Predictions of a model fitted to DFT for materials that may not exist (not simulated directly):

Compound & Space group & System & Method & Remark & Result \\
\hline
Ni2GaAl2 & I4mm & (301) surface & ML-RPBE & - & oxygen adsorption energy calculated with the RPBE functional -0.62 eV \\
glassy Ge$_{23}$Se$_{77}$ & - & - & ML-r2SCAN+rVV10 & a learned potential made the glass & formation energy per atom -0.12 eV per atom \\
Rb2ZrTi3O9 & P63/m & Rb vacancy & ML-r2SCAN with HSE06 band edges & further charges may be stable & charge-state transition level (0/-) referenced to the VBM 1.17 eV \\
silver oxide (Ag$_{2}$O) & I4$_{1}$32 & - & ML-HSE06 hybrid DFT & - & estimated band gap E$_{g}$ 0.85 eV \\